Output of a DFT surrogate for real and hypothetical materials (not simulated directly)

NaTaWS4 (Pccm) by ML-HSE → predicted band-gap energy 1.55 eV
Mn2Co2O7 (Fd-3m) by ML-HSE → predicted band-gap energy 2.27 eV